Surrogate-model predictions

Within ML-predicted HSE, zinc-site silver neighboring zinc-site lanthanum (AgZn–LaZn) in wurtzite zinc monoxide [P6₃mc, hexagonal] is found to have a pairing energy ((Ag_Zn-La_Zn) (q = +1) formed from Ag_Zn (q = 0) + La_Zn (q = +1), positive means attraction) of 0.17 eV. Gallium-site hafnium neighboring gallium-site phosphorus (HfGa–PGa) in zinc-blende gallium monoarsenide [F4̄3m, cubic] was studied in ML-predicted HSE, where its pairing energy ((Hf_Ga-P_Ga) (q = +1) formed from Hf_Ga (q = +1) + P_Ga (q = 0), positive means attraction) equals 0.34 eV. Within ML-HSE, tin-site antimony neighboring interstitial fluorine (Sb_Sn–Fᵢ) in rutile tin(IV) oxide [P4₂/mnm, tetragonal] is found to have a pairing energy ((Sb_Sn-Fᵢ) (q = 0) formed from Sb_Sn (q = +1) + Fᵢ (q = -1), positive means attraction) of 0.5 eV. Within estimated HSE, gallium-site tin neighboring interstitial nickel (Sn_Ga–Niᵢ) in alpha-gallium mononitride is found to have a pairing energy ((Sn_Ga-Niᵢ) (q = +3) formed from Sn_Ga (q = +1) + Niᵢ (q = +2), positive means attraction) of -1.28 eV. Within ML-HSE, nitrogen-site arsenic neighboring aluminum-site sodium (AsN–NaAl) in wurtzite aluminium nitride is found to have a pairing energy (neutral pair from neutral constituents, positive means attraction) of 2.47 eV. Within ML-predicted HSE, cadmium-site rhenium neighboring interstitial nickel (Re_Cd–Niᵢ) in zinc-blende cadmium(II) telluride is found to have a pairing energy (neutral pair from neutral constituents, positive means attraction) of 0.27 eV. Within estimated HSE, phosphorus-site fluorine neighboring an indium vacancy (FP–VIn) in zinc-blende indium monophosphide [F4̄3m, cubic] is found to have a pairing energy ((F_P-V_In) (q = +1) formed from F_P (q = +2) + V_In (q = -1), positive means attraction) of 2.17 eV. Hafnium-site silver neighboring hafnium-site zirconium (AgHf–ZrHf) in m-hafnium(IV) oxide was studied in surrogate HSE, where its pairing energy (neutral pair from neutral constituents, positive means attraction) equals 0.04 eV. Within ML-HSE, Zn on Si's site next to interstitial H in Si2N2O [Cmc21] is found to have a pairing energy ((Zn_Si-Hᵢ) (q = 0) formed from Zn_Si (q = -1) + Hᵢ (q = +1), positive means attraction) of 1.7 eV. Within estimated HSE, a zirconium divacancy (VZr–VZr) in monoclinic zirconium(IV) oxide is found to have a pairing energy ((V_Zr-V_Zr) (q = -6) formed from V_Zr (q = -4) + V_Zr (q = -2), positive means attraction) of -0.1 eV. Within surrogate HSE, silicon-site boron neighboring interstitial fluorine (B_Si–Fᵢ) in 4H-carborundum is found to have a pairing energy ((B_Si-Fᵢ) (q = 0) formed from B_Si (q = -1) + Fᵢ (q = +1), positive means attraction) of 1.92 eV. Within surrogate HSE, indium-site manganese neighboring gallium-site tungsten (MnIn–WGa) in CuAu-type In₀.₅Ga₀.₅As (alloy in an ordered configuration) is found to have a pairing energy (neutral pair from neutral constituents, positive means attraction) of 0.76 eV. Within ML-estimated HSE, N on O's site next to interstitial F in alpha-Al2O3 [R-3c] is found to have a pairing energy (Fermi energy at the valence band edge, positive means attraction) of 1.82 eV. Within estimated HSE, beryllium-site potassium neighboring a beryllium vacancy (KBe–VBe) in bromellite (beryllium monoxide) is found to have a pairing energy ((K_Be-V_Be) (q = -2) formed from K_Be (q = -1) + V_Be (q = -1), positive means attraction) of 1.43 eV. Within ML-estimated HSE, F on O's site next to Ga on Zr's site in ZrSiO4 [I41/amd] is found to have a pairing energy ((F_O-Ga_Zr) (q = -2) formed from F_O (q = -1) + Ga_Zr (q = -1), positive means attraction) of 0.63 eV. Within ML-predicted HSE, silicon-site silver neighboring oxygen-site iodine (AgSi–IO) in hafnium(IV) silicate (HfSiO₄) [I4₁/amd, tetragonal] is found to have a pairing energy ((Ag_Si-I_O) (q = -1) formed from Ag_Si (q = -2) + I_O (q = +1), positive means attraction) of 2.33 eV. Within ML-estimated HSE, molybdenum-site aluminum neighboring sulfur-site nitrogen (AlMo–NS) in molybdenite (moly disulfide) [P6₃/mmc, hexagonal] is found to have a pairing energy (Fermi energy at mid-gap, positive means attraction) of -0.25 eV. Oxygen-site carbon neighboring silicon-site sodium (CO–NaSi) in low quartz (silicon(IV) oxide) was studied in estimated HSE, where its pairing energy ((C_O-Na_Si) (q = +2) formed from C_O (q = +2) + Na_Si (q = 0), positive means attraction) equals 9.12 eV. Within ML-estimated HSE, hafnium-site boron neighboring hafnium-site scandium (BHf–ScHf) in ordered Hf₀.₅Zr₀.₅O₂ [Pc, monoclinic] (alloy in an ordered configuration) is found to have a pairing energy ((B_Hf-Sc_Hf) (q = +1) formed from B_Hf (q = +1) + Sc_Hf (q = 0), positive means attraction) of 1.1 eV. Within surrogate HSE, interstitial beryllium neighboring interstitial chromium (Beᵢ–Crᵢ) in β-trisilicon tetranitride [P6₃/m, hexagonal] is found to have a pairing energy ((Beᵢ-Crᵢ) (q = 0) formed from Beᵢ (q = 0) + Crᵢ (q = 0), positive means attraction) of 1.49 eV. Within surrogate HSE, indium-site scandium neighboring interstitial cobalt (Sc_In–Coᵢ) in bixbyite diindium trioxide is found to have a pairing energy ((Sc_In-Coᵢ) (q = +3) formed from Sc_In (q = 0) + Coᵢ (q = +3), positive means attraction) of 0.31 eV. Within ML-estimated HSE, titanium-site boron neighboring interstitial hydrogen (B_Ti–Hᵢ) in anatase titanium(IV) oxide [I4₁/amd, tetragonal] is found to have a pairing energy ((B_Ti-Hᵢ) (q = 0) formed from B_Ti (q = -1) + Hᵢ (q = +1), positive means attraction) of 0.72 eV. Within surrogate HSE, a nitrogen-on-boron antisite neighboring a boron vacancy (NB–VB) in h-boron nitride is found to have a pairing energy (neutral pair from neutral constituents, positive means attraction) of 2.87 eV. Aluminum-site magnesium neighboring lanthanum-site rhenium (MgAl–ReLa) in rhombohedral perovskite lanthanum aluminium oxide was studied in surrogate HSE, where its pairing energy ((Mg_Al-Re_La) (q = +3) formed from Mg_Al (q = -1) + Re_La (q = +4), positive means attraction) equals 0.86 eV. Within estimated HSE, interstitial chlorine neighboring interstitial fluorine (Clᵢ–Fᵢ) in diamond cubic elemental silicon is found to have a pairing energy (neutral pair from neutral constituents, positive means attraction) of 1.94 eV. Be on In's site next to Si on Zn's site in InGaZnO4 [P2/m] (an ordered alloy) was studied in ML-predicted HSE, where its pairing energy (Fermi energy at the valence band edge, positive means attraction) equals -0.1 eV. Within ML-estimated HSE, gallium-site boron neighboring gallium-site sodium (BGa–NaGa) in zinc-blende gallium(III) antimonide [F4̄3m, cubic] is found to have a pairing energy (Fermi energy at the conduction band edge, positive means attraction) of 0.19 eV. Oxygen-site phosphorus neighboring gallium-site titanium (PO–TiGa) in monoclinic gallium sesquioxide was studied in ML-predicted HSE, where its pairing energy (neutral pair from neutral constituents, positive means attraction) equals 1.38 eV. Within ML-predicted HSE, magnesium-site germanium neighboring interstitial copper (Ge_Mg–Cuᵢ) in B1 magnesium monoxide is found to have a pairing energy ((Ge_Mg-Cuᵢ) (q = -3) formed from Ge_Mg (q = -2) + Cuᵢ (q = -1), positive means attraction) of 1.12 eV. Oxygen-site fluorine neighboring interstitial carbon (F_O–Cᵢ) in α-quartz germanium(IV) oxide [P3₁21, trigonal] was studied in ML-estimated HSE, where its pairing energy ((F_O-Cᵢ) (q = -1) formed from F_O (q = -1) + Cᵢ (q = 0), positive means attraction) equals 2.17 eV. Within ML-estimated HSE, S on F's site next to interstitial vanadium (V, which isn't a vacancy) in CaF2 [Fm-3m] is found to have a pairing energy ((S_F-vanadiumᵢ) (q = +3) formed from S_F (q = +1) + vanadiumᵢ (q = +2), positive means attraction) of -0.26 eV. Within surrogate HSE, a substitutional bismuth impurity neighboring interstitial carbon (Bi_Ge–Cᵢ) in α-germanium is found to have a pairing energy (Fermi energy at mid-gap, positive means attraction) of 0.36 eV.